Predictions of a model fitted to DFT for known or invented materials

| Formula | Method | Unrelaxed work of adhesion [J m-2] |
|---|---|---|
| Pd (111)/ML SnS contact | ML-r2SCAN+rVV10 | 2.01 |
| Rh (110)/ML BiOCl contact | ML-r2SCAN+rVV10 | 0.87 |
| Pb (111)/ML Bi₂Se₃ contact | ML-r2SCAN+rVV10 | 0.45 |
| monolayer MoSe2 on NbC(100) | ML-r2SCAN+rVV10 | 0.67 |
| Ru (0001)/ML MoSSe (S side down) contact | ML-r2SCAN+rVV10 | 1.68 |
| monolayer WSi2N4 on Sn(100) | ML-r2SCAN+rVV10 | 0.33 |
| Rh (111)/ML ZrSe₂ contact | ML-r2SCAN+rVV10 | 1.57 |
| monolayer antimonene on AuAl2(111) | ML-r2SCAN+rVV10 | 0.87 |
| monolayer ZrSe3 on MoSi2(110) | ML-r2SCAN+rVV10 | 1.48 |
| TaS₂/ML Bi₂Se₃ contact | ML-r2SCAN+rVV10 | 0.27 |
| Ni (100)/ML MoSSe (Se side down) contact | ML-r2SCAN+rVV10 | 1.45 |
| Mo (111)/ML MoSSe (S side down) contact | ML-r2SCAN+rVV10 | 2.41 |
| Sn (100)/ML WSSe (S side down) contact | ML-r2SCAN+rVV10 | 0.39 |
| monolayer PdSe2 on Ag(100) | ML-r2SCAN+rVV10 | 1.00 |
| NiAl (110)/ML SnSe contact | ML-r2SCAN+rVV10 | 1.24 |
| Ti₃C₂Cl₂/ML ZrSe₃ contact | ML-r2SCAN+rVV10 | 0.29 |
| RhTe₂/ML PbI₂ contact | ML-r2SCAN+rVV10 | 0.21 |
| Ir (110)/ML PtS₂ contact | ML-r2SCAN+rVV10 | 2.30 |
| monolayer WSSe (S side down) on PdTe2 | ML-r2SCAN+rVV10 | 0.28 |
| RuAl (110)/ML ZrS₂ contact | ML-r2SCAN+rVV10 | 1.99 |
| monolayer PtSe2 on TiN(100) | ML-r2SCAN+rVV10 | 1.02 |
| NiTe₂/ML SnO contact | ML-r2SCAN+rVV10 | 0.26 |
| RuO₂ (110)/ML SnSe contact | ML-r2SCAN+rVV10 | 1.81 |
| monolayer HfS2 on Zn(0001) | ML-r2SCAN+rVV10 | 0.47 |
| monolayer arsenene on Nb(110) | ML-r2SCAN+rVV10 | 2.81 |
| HfTe₂/ML BiOCl contact | ML-r2SCAN+rVV10 | 0.20 |
| Pd (100)/ML ZrS₂ contact | ML-r2SCAN+rVV10 | 1.79 |
| TaC (100)/ML Bi₂Se₃ contact | ML-r2SCAN+rVV10 | 0.73 |
| Td-WTe₂/ML HfS₂ contact | ML-r2SCAN+rVV10 | 0.25 |
| Os (0001)/ML HfS₂ contact | ML-r2SCAN+rVV10 | 1.40 |
| Ru (10-10)/ML MoS₂ contact | ML-r2SCAN+rVV10 | 1.84 |
| NbS₂/ML MoSi₂N₄ contact | ML-r2SCAN+rVV10 | 0.32 |